Learned estimates of DFT results for known or invented materials.

ML-r²SCAN+rVV10 with HSE06 band edges run on xenon(100) grown on triclinic HZO(110) [baddeleyite (110)] finished: valence band offset ΔE_v (positive if lower in HfZrO4) = -1.53 eV
ML-HSE06 run on K3DyFe2O6 (I-42d) (remark: 4f levels left out) finished: predicted band gap = 4.48 eV
an ML model of the study of a defect (r²SCAN, against HSE06's band edges) run on SrCa2O3 (P-3m1), iron in an interstitial position (Fe_{i}) (remark: further charges may be stable) finished: defect formation enthalpy at mid-gap E_F under the growth conditions most favourable to the defect = 3.79 eV
an ML model of a dielectric-dependent hybrid + spin-orbit coupling run on KNb0.5Sb0.5O3/KTaO3 on NdScO3(001) (remark: this method failed a lab check) finished: conduction band offset ΔE_c (positive if lower in KNb0.5Sb0.5O3) = -0.38 eV
ML-r²SCAN+rVV10 run on Fm-3m Al(111) on Fd-3m YRh2(110), fit 2 (remark: this method failed a lab check) finished: separation work = 4.10 J/m^2
ML-r2SCAN run on BaCuIn4 (Cmcm) finished: Drude plasma frequency = 4.60 eV
ML-r²SCAN+rVV10 run on ruthenium(10-11)–single-layer titanium trisulfide interface finished: unrelaxed work of separation W_sep = 4.17 J/m^2
ML-HSE06 + spin-orbit coupling run on AlAs0.5P0.5/gallium arsenide heterostructure on a (110) GaP substrate (remark: this method failed a lab check) finished: conduction band offset ΔE_c (positive if lower in AlAs0.5P0.5) = 0.41 eV